Estimates for ideal, clean interfaces

formula, functional, remark, result
1T-PtTe2(0001)/cubic GeTe(100) stack, estimated r2SCAN+rVV10, this method failed a lab check: work of separation, interface separation energy 0.38 J/m^2
P-3m1 Nd2O2Se(01-11) on Fm-3m NaCl(100), estimated r2SCAN+rVV10, -, interface separation energy 0.62 J/m^2
monoclinic TaSb2(20-1)/trigonal Sb2Te(0001) stack, estimated r2SCAN+rVV10, -, interface separation energy 0.56 J/m^2
face-centered cubic Pd(110)/orthorhombic Ru5Si3(010) stack, estimated r2SCAN+rVV10, -, interface separation energy 4.22 J/m^2
tetragonal Zr3Si(100)/cubic Mo3Si(100) stack, estimated r2SCAN+rVV10, -, interface separation energy 3.99 J/m^2
Mn5Si3-type Ti5Si3(10-10)/MgCu2-type YPt2(100) stack, estimated r2SCAN+rVV10, -, interface separation energy 3.58 J/m^2
orthorhombic Rb2Se3(110)/cubic Si(111) stack, estimated r2SCAN+rVV10, -, interface separation energy 0.84 J/m^2
tetragonal InBi(001)/orthorhombic PdGe(101) stack, estimated r2SCAN+rVV10, -, interface separation energy 1.03 J/m^2
scheelite-structured HfGeO4(112) with an Y(0001) overlayer, estimated r2SCAN+rVV10, this method failed a lab check: a work of adhesion's change between two substrates, work of interfacial separation per unit area 3.31 J/m^2
oP10-CrB4(101)/cubic HgF2(100) stack, estimated r2SCAN+rVV10, this method failed a lab check: work of separation, interface separation energy 3.38 J/m^2
I4/mcm Ta2Ni(211) on Fm-3m LiBr(100), estimated r2SCAN+rVV10, this method failed a lab check: work of separation, interface separation energy 0.74 J/m^2
cubic CdF2(110)/rhombohedral LiTaO3(11-20) stack, estimated r2SCAN+rVV10, -, interface separation energy 1.57 J/m^2
P-1 Bi4O7(010) on Cmc21 K2Se3(110), estimated r2SCAN+rVV10, -, interface separation energy 0.75 J/m^2
fcc Cu(111)/M-GdNbO4(010) stack, estimated r2SCAN+rVV10, this method failed a lab check: work of separation, interface separation energy 0.78 J/m^2
A15 Nb3Te(110)/t-ZrO2(001) stack, estimated r2SCAN+rVV10, this method failed a lab check: work of separation, interface separation energy 2.25 J/m^2
trigonal Ge2Sb2Te5(0001)/cubic C(111) stack, estimated r2SCAN+rVV10, -, interface separation energy 1.5 J/m^2
orthorhombic Ge2ON2(110)/rhombohedral ZnPdF6(01-12) stack, estimated r2SCAN+rVV10, -, interface separation energy 1.12 J/m^2
hexagonal ZrNi3(0001)/rhombohedral Ni3C(01-12) stack, estimated r2SCAN+rVV10, -, interface separation energy 4.38 J/m^2
hexagonal LiPd(10-10)/tetragonal CuAl2(110) stack, estimated r2SCAN+rVV10, -, interface separation energy 3.48 J/m^2
trigonal ZrTe2(0001)/cubic Li2S(110) stack, estimated r2SCAN+rVV10, this method failed a lab check: work of separation, interface separation energy 0.27 J/m^2
Ce(111) on NiSi(011) (MnP structure), estimated r2SCAN+rVV10, "this method has passed no lab check, and failed one on pairs that react", work of interfacial separation per unit area 3.34 J/m^2
tetragonal AgAlSe2(101)/tetragonal MgSiAs2(101) stack, estimated r2SCAN+rVV10, -, interface separation energy 0.97 J/m^2
P63/mcm Ti5Si3(10-10) on Fm-3m ThN(110), estimated r2SCAN+rVV10, -, interface separation energy 3 J/m^2
orthorhombic Fe3Al2Si4(010)/tetragonal SrMoO4(101) stack, estimated r2SCAN+rVV10, this method failed a lab check: work of separation, interface separation energy 1.08 J/m^2
Td-TaIrTe4(001)/tetragonal TaP(101) stack, estimated r2SCAN+rVV10, -, interface separation energy 0.8 J/m^2
cubic SrTl(111)/cubic Ir(111) stack, estimated r2SCAN+rVV10, -, interface separation energy 2.9 J/m^2
tetragonal Ta2B(101)/tetragonal AgGaSe2(101) stack, estimated r2SCAN+rVV10, this method failed a lab check: work of separation, interface separation energy 2.56 J/m^2
β-Co(111)/hexagonal GaN(10-10) stack, estimated r2SCAN+rVV10, this method failed a lab check: work of separation, interface separation energy 2.32 J/m^2
hexagonal MoP(0001)/hexagonal WC(10-10) stack, estimated r2SCAN+rVV10, -, interface separation energy 5.91 J/m^2
body-centered cubic Ta(110)/pyrite-type PdSb2(110) stack, estimated r2SCAN+rVV10, -, interface separation energy 3.37 J/m^2
pyrochlore-type La2Zr2O7(110)/cubic antiperovskite Sr3BiN(110) stack, estimated r2SCAN+rVV10, -, interface separation energy 0.82 J/m^2
trigonal V6C5(0001)/413 MAX phase AlTi4N3(0001) stack, estimated r2SCAN+rVV10, -, interface separation energy 6.65 J/m^2